# Approximate values from a learned model for materials that may not exist

(100)-oriented Na₂Se₂O₅ surface (P2₁/m)
functional: an ML model of the study of adsorption in HSE06 (starting from r2SCAN's structures)
energy of adsorption of H₂O from the Heyd–Scuseria–Ernzerhof (HSE06) functional: -0.57 eV

In₂AsP(110)–CuGa₂ interface
functional: ML-r2SCAN with HSE06 band edges
remark: this method failed a lab check
n-SBH: 0.02 eV